We used a machine-learned model to estimate what the named method would give for every value below; these are not calculations or measurements. Some random noise has been added.

The estimated r²SCAN data give the work of separation for Pd(001) on MoO2(100) with P impurities at 4.3e14 cm⁻² between them (remark: not checked against measurements) as about 0.78 J/m2.
The table lists the estimated r²SCAN work of separation (relaxed separated slabs minus the joined interface, per unit area, with the impurity on its preferred side) for Tl(0001) on B-terminated TaB2(0001) with O at an areal density of 5.4 nm^-2 where the two meet (remark: not checked against measurements) as 0.75 J/m2.
System: Co(0001) bonded to Y2SiO5(-111) with 6.6e14 atoms/cm² of B in between (remark: not checked against measurements); functional: estimated r²SCAN; work of adhesion (energy per area to part the interface into relaxed surfaces, leaving the impurity where the energy is lower): 2.09 J/m2.
The estimated r²SCAN result for the separation energy per unit area (after relaxation, impurity kept on the side that minimizes the energy) of Nb(110) in contact with NbO(110) across an interface containing 4.0e14 atoms/cm² of B (remark: not checked against measurements) is 3.78 J/m2.
When the Pt(111)-on-SrMoO4(001) interface carrying 4.6e14 Ti atoms per square centimetre (remark: not checked against measurements) is treated with estimated r²SCAN, the relaxed film-substrate work of separation is 1.4 J/m2.
Estimated r2SCAN+rVV10 predicts the relaxed work of separation (impurity left on the energetically preferred surface) for a film of Ni(001) on tetragonal zirconia-type ZrO2(101) with 9.9e14 N atoms per square centimetre at the interface (remark: this method failed a lab check: a work of adhesion's change between two substrates) to be 0.6 J/m2.
